Approximate values: calculated results with some random noise added.

Entry for ZnSe2(110) [Pa-3] deposited on RbHoO2(0001) [R-3m] (remark: 4f levels left out): approximate r2SCAN+rVV10 with HSE06 band edges valence offset (film less substrate) = about 0.62 eV.
Density functional theory with approximate HSE06 puts the binding energy (positive if they attract) (between neutral defects) for Al on Hf's site next to Al on Zr's site in HfZrO4 (Pc, an ordered alloy) (remark: the host may rearrange around Al_Hf–Al_Zr(0)) at about 1.4 eV.
Based on approximate r2SCAN with HSE06 band edges, the hole barrier for VSi2 on Si(111), with segregated P (remark: this method failed its lab check) is estimated at 0.18 eV.
The predicted binding energy (positive if they attract) (between neutral defects) for the N_Si–C_i pair in diamond cubic Si (No. 227), using approximate HSE06, is about 2.8 eV.
Approximate HSE06 with spin–orbit coupling shift of the electron barrier for substitutional As on Si site 4 (1 Ti and 4 Si neighbors) in layer 2 of the a-Ti0.50Si0.50/Si interface (sample 15): -0.38 eV.
System: HfZrO4(101) [P-1] [baddeleyite (-101)] deposited on CaMg2As2(10-11) [P-3m1]; functional: approximate r2SCAN+rVV10 with HSE06 band edges; valence offset (film less substrate): -3.9 eV.
What does approximate r²SCAN give for the segregation energy (from the interior of GaAs) of B in place of Al or Ga at the interface of AlAs on GaAs(001) (1.56×10¹⁴ per cm²)? about 0.05 eV.
System: B_Al or B_In at the In0.5Al0.5As/InP(001) interface (1.43×10¹⁴ per cm²); functional: approximate HSE06; segregation energy (from the interior of In0.5Al0.5As): -0.12 eV.
The binding energy (positive if they attract) (between neutral defects) obtained with approximate HSE06 for Ti on Hf's site next to a vacancy of Hf in HfO2 (Pca21) (remark: the host may rearrange around Ti_Hf–v_Hf(0); Ti_Hf–v_Hf can rearrange into a lower defect; v_Hf(0) can rearrange into a lower defect; the host may rearrange around v_Hf(0); v_Hf can rearrange into a lower defect) is about 0.4 eV.
This section concerns the Al_Hf–Ta_Hf pair in ZrHfO4 (No. 7, an ordered alloy), whose metastable transition level above valence band (-2/-3) in approximate r²SCAN is about 4.57 eV.
When In0.25Al0.4375Ga0.3125Sb/InAlSb (In content 31.25%), coherently strained to (001)-oriented GaSb is treated with approximate HSE06 with spin–orbit coupling, the electron barrier from the first layer into the second is 0.22 eV.
With the approximate r2SCAN with HSE06 band edges functional, the electron barrier for MoSi2 on an α-Ga2O3(0001) substrate (remark: this method failed its lab check) works out to -0.10 eV.
We consider Si(111) [Fd-3m] contacted by WB2(0001) [P63/mmc] (remark: this method failed a lab check: a barrier's change between two metals on one substrate), for which the approximate r2SCAN+rVV10 with HSE06 band edges hole barrier is about 1.14 eV.
Q: What is the approximate HSE06 binding energy (positive if they attract) (Ag_Zn(-1) + Sn_Zn(+2) → Ag_Zn–Sn_Zn(+1)) for Ag on Zn's site next to Sn on Zn's site in wurtzite ZnO (P63mc)? A: 0.76 eV.
